Surrogate-model predictions for known or invented materials (not first-principles results)

compound  symmetry  functional  energy offset ΔE to the next same-spin valence band [eV]
GeCrSnO6  P42nm  ML-r2SCAN  0.014
K2NaPuAgO4  C2/c  ML-r2SCAN  0.052
KMnScPo3  P-3  ML-r2SCAN+rVV10  0.015
Tl3Cr(O2)4  I-42m  ML-r2SCAN  0.051
Mn2FeHg2F14  P-1  ML-r2SCAN+U  0.356
BaSmCo4O7  Cmc21  ML-r2SCAN+U  0.003
Ho3NiAlO7  P63  ML-r2SCAN  0.003
CaLaCoSnS6  P1  ML-r2SCAN+U  0.046
BaLuCo4O7  Pna21  ML-r2SCAN+U  0.000
C11H15LiV3O5  P-1  ML-r2SCAN+rVV10  0.062
CuSO3  Pnma  ML-r2SCAN  0.004
KCeP4O12  P21  ML-r2SCAN+U  0.000
Na3Co3MnO8  R-3m  ML-r2SCAN+U  0.007
Cd2MgPuO6  R3  ML-r2SCAN  0.710
CdNiSnO4  Imma  ML-r2SCAN+U  0.106
C10H12Cl4CoN2  P-1  ML-r2SCAN+rVV10  0.023
Rb10Sr2NbFe7O18  P-1  ML-r2SCAN+rVV10  0.025
KPuCdCl6  P-31c  ML-r2SCAN+U+rVV10  0.000
C13H14Ni  R3  ML-r2SCAN+rVV10  0.079
SrMnCl5  Cc  ML-r2SCAN+U+rVV10  0.014
TlCrF3  I4/mcm  ML-r2SCAN+U  0.084
CaCrSi4O12  C2/c  ML-r2SCAN+U  0.002
K2UCl5  Pnma  ML-r2SCAN+U  0.000
CuLiSbBr6  P312  ML-r2SCAN+rVV10  0.257